# Machine-learning estimates (not simulated directly)

ML-r²SCAN+rVV10 predicts that MgCd$_4$S$_5$ [P3m1] (for T = 300 K) has a lattice thermal conductivity without isotope scattering of 7 W/m·K.
ML-DFT (r2SCAN) predicts that Ca$_2$Cu(AsO$_4$)$_2$ [C2/m] (for T = 300 K) has a lattice thermal conductivity without isotope scattering of 2.8 W/m·K.
ML-DFT (r2SCAN) predicts that CsRuO₂ [No. 63] has an isotropic average of the lattice thermal conductivity tensor at 300 K without isotopic disorder (phonon Boltzmann equation, r2SCAN meta-GGA) of 3 W/m·K.
ML-DFT (r2SCAN) gives BiSnAsO6 [P312] an isotropic average of the lattice thermal conductivity tensor at 300 K without isotopic disorder (phonon Boltzmann equation, r2SCAN meta-GGA) of 6 W/m·K.
ML-DFT (r2SCAN) predicts that TcSi$_{23}$O$_{48}$ [P1] (for T = 300 K) has a lattice thermal conductivity without isotope scattering of 2.7 W/m·K.
ML-DFT (r2SCAN) gives YPSe$_2$S$_2$ [P$\bar{1}$] (for T = 300 K) a lattice thermal conductivity without isotope scattering of 1.7 W/m·K.
ML-r²SCAN+rVV10 gives GeTeSe [P21/c] an isotropic average of the lattice thermal conductivity tensor at 300 K without isotopic disorder (phonon Boltzmann equation, r2SCAN meta-GGA) of 1.1 W/m·K.
ML-DFT (r2SCAN) predicts that K$_4$VAsPb$_2$O$_{10}$ [P$\bar{1}$] (for T = 300 K) has a lattice thermal conductivity without isotope scattering of 0.8 W/m·K.
ML-DFT (r2SCAN) gives Li4Tl6Ag2Se3S9 [P3] (at 300 K) a lattice thermal conductivity without isotope scattering of 0.8 W/m·K.
ML-DFT (r2SCAN) predicts that YSc$_8$NbO$_{16}$ [P$\bar{3}$m1] (for T = 300 K) has a lattice thermal conductivity without isotope scattering of 4 W/m·K.
ML-r²SCAN+rVV10 predicts that C$_6$H$_6$N$_2$O$_3$ [P$\bar{1}$] (for T = 300 K) has a lattice thermal conductivity without isotope scattering of 1.9 W/m·K.
ML-r²SCAN+rVV10 predicts that CsLiZnTe$_2$ [I$\bar{4}$m2] has an isotropic average of the lattice thermal conductivity tensor at 300 K without isotopic disorder (phonon Boltzmann equation, r2SCAN meta-GGA) of 1.9 W/m·K.
ML-DFT (r2SCAN) gives YGa$_3$(ScO$_3$)$_4$ [R32] (for T = 300 K) a lattice thermal conductivity without isotope scattering of 4 W/m·K.
ML-DFT (r2SCAN) gives Ca$_2$Cu$_2$HfS$_5$ [C2/m] (for T = 300 K) a lattice thermal conductivity without isotope scattering of 1.7 W/m·K.
ML-DFT (r2SCAN) predicts that Ba4Ga5AlO12Te [I-4] has an isotropic average of the lattice thermal conductivity tensor at 300 K without isotopic disorder (phonon Boltzmann equation, r2SCAN meta-GGA) of 1.2 W/m·K.
ML-DFT (r2SCAN) predicts that Cd$_3$MnSe$_4$ [P$\bar{4}$3m] (for T = 300 K) has a lattice thermal conductivity without isotope scattering of 5 W/m·K.